Values estimated by a neural network for possibly hypothetical materials (not calculations).

Crystal; Symmetry; Case; Method; Remark; Result
IrBaRa₂O₆; I4/m; -; ML-DFT (r2SCAN); -; electronic permittivity 5.67
amorphous W70Zr20Si10; -; -; ML-DFT (r2SCAN); a learned potential made the glass; density 14.43 g/cm³
In₂C₃N₆; R3̄c; In-site Ag (Ag_In); an ML model of the study of a defect (r2SCAN, against HSE06's band edges, with one trapped carrier's self-interaction removed); further charges may be stable; defect's formation energy in mid-gap, under the growth that favours it 2.89 eV
MoK₂O₂F₄; Cm; -; ML-hybrid DFT (HSE06); -; predicted band gap 5.19 eV
MgZrSe3; R-3; neutral Se vacancy, Se-rich; ML-DFT (r2SCAN); -; defect formation energy 3.75 eV
Rh(001) in contact with Li₂O(110); -; -; ML-r2SCAN+rVV10 with HSE06 band edges; -; electron barrier 3.74 eV
amorphous Ge23Sb11Se41Si25; -; -; ML-r2SCAN+D3; a learned potential made the glass; formation energy -0.12 eV/atom
Co₆Zr₂₀As₂₁(0001) surface; P3̄m1; -; ML-DFT (r2SCAN); -; work function 4.72 eV
Ta3TeH4; P213; -; ML-r2SCAN+rVV10; -; energy of formation -0.13 eV per atom
Mn₄Al₃; Pbam; -; ML-r2SCAN+rVV10; -; shear modulus 66 GPa
a-Te-In (18 at.% In, balance Te); -; -; ML-r2SCAN+rVV10; a learned potential made the glass; density 5.77 g/cm³
InPd₂Ge₃; Cm; -; ML-DFT (r2SCAN); -; predicted band gap 0.00 eV